Machine-learning estimates, not calculations

1. cubic ScPd3 (100) grown on fluorite-type NiSi2 (110): ML-estimated r²SCAN+rVV10 work of separation 3.32 J/m²
2. P63/mmc Zn(0001) on P63mc ZnO(10-10): ML-estimated r²SCAN+rVV10 (remark: this method failed a lab check: work of separation) work of separation 1.21 J/m²
3. Fd-3m LuRh2(100) on Fm-3m Cs2TeBr6(100): ML-estimated r²SCAN+rVV10 (remark: this method failed a lab check: work of separation) work of separation 0.62 J/m²
4. hexagonal NbN (10-10) grown on orthorhombic CrB (021): ML-estimated r²SCAN+rVV10 work of separation 4.41 J/m²
5. face-centered cubic Ag (111) grown on tetragonal Zr3Te (101): ML-estimated r²SCAN+rVV10 work of separation 1.91 J/m²
6. tetragonal HfH2 (101) grown on hexagonal Yb3Si5 (10-11): ML-estimated r²SCAN+rVV10 work of separation 1.66 J/m²
7. hexagonal GaS (0001) grown on cubic K2Pt (111): ML-estimated r²SCAN+rVV10 work of separation 0.29 J/m²
8. hexagonal TaS2 (0001) grown on fcc Pt (100): ML-estimated r²SCAN+rVV10 work of separation 2.13 J/m²
9. N-terminated MoN (11−20)–CuPd (110) interface: ML-estimated r²SCAN+rVV10 (remark: this method has passed no lab check, and failed one on pairs that react) work of separation 2.01 J/m²
10. cubic NbO (100) grown on L21 Co2MnSn (100): ML-estimated r²SCAN+rVV10 work of separation 5.16 J/m²
11. Re(0001) on Pd2Si(11−21) (Fe2P structure): ML-estimated r²SCAN+rVV10 (remark: this method has passed no lab check, and failed one on pairs that react) work of separation 4.16 J/m²
12. orthorhombic YF3 (010) grown on orthorhombic LaCrO3 (001): ML-estimated r²SCAN+rVV10 work of separation 1.25 J/m²
13. hexagonal Hf5Ge3 (10-10) grown on orthorhombic Ag2SO4 (011): ML-estimated r²SCAN+rVV10 (remark: this method failed a lab check: work of separation) work of separation 2.79 J/m²
14. fcc Co (111) grown on trigonal V6C5 (0001): ML-estimated r²SCAN+rVV10 work of separation 5.02 J/m²
15. hexagonal Ru7B3 (0001) grown on C15 LuIr2 (100): ML-estimated r²SCAN+rVV10 work of separation 4.12 J/m²
16. Cmcm CrB(010) on P3121 BaZnO2(01-12): ML-estimated r²SCAN+rVV10 (remark: this method failed a lab check: work of separation) work of separation 2 J/m²
17. AlB2-type YSi2 (10-11) grown on tetragonal Cu2S (100): ML-estimated r²SCAN+rVV10 (remark: this method failed a lab check: work of separation) work of separation 1.22 J/m²
18. P213 RhSi(110) on Fm-3m Mg2Si(110): ML-estimated r²SCAN+rVV10 (remark: this method failed a lab check: work of separation) work of separation 2.16 J/m²
19. monoclinic Ni3Sn4 (100) grown on face-centered cubic Ni (100): ML-estimated r²SCAN+rVV10 work of separation 3.42 J/m²
20. P63/mmc Ru(0001) on Fd-3m Si(110): ML-estimated r²SCAN+rVV10 (remark: this method failed a lab check: work of separation) work of separation 4.27 J/m²
21. K(110) on NaF(110) (rock salt structure): ML-estimated r²SCAN+rVV10 (remark: this method failed a lab check: a work of adhesion's change between two substrates) work of separation 0.44 J/m²
22. hexagonal Mg (0001) grown on trigonal CaMg2N2 (0001): ML-estimated r²SCAN+rVV10 (remark: this method failed a lab check: work of separation) work of separation 0.8 J/m²
23. 4H-type SiC (10−10)–Au (111) interface: ML-estimated r²SCAN+rVV10 (remark: this method failed its lab check) work of separation 2.53 J/m²
24. F-43m GaAs(100) on Pm-3m TlCl(110): ML-estimated r²SCAN+rVV10 work of separation 0.59 J/m²
25. orthorhombic RuB2 (001) grown on tetragonal InGaSb2 (100) [zincblende (110)]: ML-estimated r²SCAN+rVV10 (remark: this method failed a lab check: work of separation) work of separation 2.17 J/m²
26. orthorhombic Ag5SbS4 (010) grown on tetragonal PbTiO3 (100): ML-estimated r²SCAN+rVV10 work of separation 0.58 J/m²
27. hexagonal Pt2Ge (11-21) grown on cubic Pd3Sn (111): ML-estimated r²SCAN+rVV10 work of separation 2.72 J/m²
28. L10 MnPt (001) grown on tetragonal Ta2B (001): ML-estimated r²SCAN+rVV10 work of separation 4.86 J/m²
29. cubic Ba3SnO (110) grown on orthorhombic RuAs2 (010): ML-estimated r²SCAN+rVV10 (remark: this method failed a lab check: work of separation) work of separation 1.14 J/m²
30. bcc Mo (111) grown on cubic NbN (100): ML-estimated r²SCAN+rVV10 work of separation 3.11 J/m²
31. Pm-3m RuAl(100) on I41/amd Sn(110): ML-estimated r²SCAN+rVV10 work of separation 4.02 J/m²
32. Fd-3m MgSc2S4(110) on I-42d CuAlTe2(110): ML-estimated r²SCAN+rVV10 work of separation 0.79 J/m²